compound  symmetry  theory  static dielectric constant
(HfO)2(C2O4)(OH)2·2H2O  P-1  ML-r2SCAN+U+rVV10 and HSE06  6.9
HCuSO4F  C2/c  ML-r2SCAN and HSE06  6.43
cobalt(II,III) oxide (Co3O4)  Cmmm  ML-PBEsol+U  11.3
MgMo3S4  P-1  ML-r2SCAN and r2SCAN+rVV10  20.4
Ti3Hf2Pb5O15  Pmm2  ML-DFT (r2SCAN)  81
Sn2Lu3Na3GeO12  P1  ML-DFT (r2SCAN)  12.8
Ta2Sc2SrMg3O12  Pn-3m  ML-HSEsol  34.5
MoO5S  P-1  ML-r2SCAN+U and HSE06  10.5
Tc3SiO8  Immm  ML-DFT (r2SCAN)  20.0
SrF2·2H2O  C2/c  ML-DFT (r2SCAN)  7.0
TaAgCs2Se4  Fddd  ML-DFT (r2SCAN)  6.8
SrDy2BaO5  Immm  ML-r2SCAN+U and HSE06  24.9